Estimated by a model fitted to DFT

formula & symmetry & case & functional & result \\
\hline
zinc-blende ZnS & - & Mn_Zn-H_i pair & ML-predicted HSE06 & binding energy of the neutral pair 1.3 eV \\
monoclinic ZrO2 & - & In on the Zr site next to a N atom at an interstitial site & surrogate HSE06 & complex binding energy with E_F at the conduction band's bottom -0.27 eV \\
hafnon, HfSiO4 & - & complex of the C_Si substitutional defect and C occupying one O site at nearest-neighbour separation & surrogate HSE06 & binding energy of the pair in charge state -2 1.61 eV \\
fluorite CaF2 & - & complex of N at a F site and a Co atom at an interstitial site & surrogate HSE06 & defect-pair binding energy for N_F(-2) + Co_i(+1) → N_F–Co_i(-1) 1.98 eV \\
MgO & Fm-3m & Se at a site normally held by O adjacent to the Se_O substitutional defect & estimated HSE06 & fixed-charge binding energy for Se_O(+2) + Se_O(+2) → Se_O–Se_O(+4) 0.22 eV \\
bixbyite In2O3 & Ia-3 & one Si atom in place of a host In atom next to interstitial Co & ML-predicted HSE06 & binding energy for E_F pinned at the conduction band's bottom 0.16 eV \\
bulk 2H-MoS2 & - & substitutional Na on the Mo site next to the Mn-on-Mo substitution & surrogate HSE06 & binding energy at E_F = mid-gap 0.98 eV \\
CuAu-I ordered InGaAs2 & P-4m2 & boron replacing a gallium atom paired with a missing arsenic atom, an ordered alloy & ML-predicted HSE06 & binding energy of the neutral pair -0.12 eV \\
wurtzite ZnO & - & one Mg atom in place of a host Zn atom immediately neighbouring C at a site normally held by O & estimated HSE06 & binding energy, neutral complex from neutral partners -0.35 eV \\
zinc-blende ZnTe & - & S substituting for Te beside a Nb atom occupying a Zn site & surrogate HSE06 & equilibrium binding energy at mid-gap 0.26 eV \\
tetragonal SnO & - & nearest-neighbour configuration of one Be atom in place of a host Sn atom and the Mg_Sn substitutional defect & ML-HSE06 & charge-neutral pair binding energy 0.28 eV \\
theta-Al2O3 & - & As at a site normally held by O and substitutional N on the O site side by side & ML-estimated HSE06 & binding energy with pair and constituents neutral 1.8 eV \\
zinc-blende GaAs & - & Al on Ga's site next to In on Ga's site & ML-predicted HSE06 & neutral-state association energy -0.01 eV \\
diamond cubic Si & - & Mg_Si-Na_i complex & ML-predicted HSE06 & binding energy (positive if they attract) (Mg_Si(-1) + Na_i(+1) → Mg_Si–Na_i(0)) 0.79 eV \\
C & Fd-3m & complex of Au in place of one C atom and interstitial H & estimated HSE06 & pair binding energy (Au_C(0) + H_i(0) → Au_C–H_i(0)) 3.17 eV \\
β-Si3N4 & P63/m & complex of substitutional La on the Si sublattice and Zr in place of one Si atom & ML-predicted HSE06 & binding energy at E_F = mid-gap 0.2 eV \\
α-quartz SiO2 & - & Cu at a Si site next to a Na_i interstitial & ML-predicted HSE06 & neutral-state association energy 7.53 eV \\
polar orthorhombic HfO2 & - & Lu_Hf-N_i pair & surrogate HSE06 & charge-conserving binding energy for Lu_Hf(-1) + N_i(0) → Lu_Hf–N_i(-1) 0.16 eV \\
InGaZnO4 & P2/m & Ti-on-In substitution paired with the Sn-on-In substitution at nearest-neighbour distance, an ordered alloy & ML-estimated HSE06 & complex binding energy for total charge +2 -0.31 eV \\
quartz-type GeO2 & - & single As atom replacing O directly beside the P-on-Ge substitution & estimated HSE06 & reaction energy gain for As_O(0) + P_Ge(+1) → As_O–P_Ge(+1) 0.53 eV \\
sphalerite ZnSe & - & W on the Zn sublattice as a nearest neighbour of an interstitial Mn atom & ML-HSE06 & binding energy of the complex formed via W_Zn(0) + Mn_i(+1) → W_Zn–Mn_i(+1) 0.82 eV \\
wurtzite GaN & - & one Ag atom in place of a host Ga atom with B at a site normally held by Ga as its nearest neighbour & ML-HSE06 & binding energy for Ag_Ga(0) + B_Ga(0) → Ag_Ga–B_Ga(0) 0.52 eV \\
ZrSiO4 & I41/amd & Lu_Zr-V_Si pair & ML-predicted HSE06 & complex binding energy for total charge -1 0.26 eV \\
bulk hexagonal BN & - & one Na atom in an interstitial position and the B interstitial side by side & ML-estimated HSE06 & binding energy of the complex formed via B_i(+2) + Na_i(+1) → B_i–Na_i(+3) -1.67 eV \\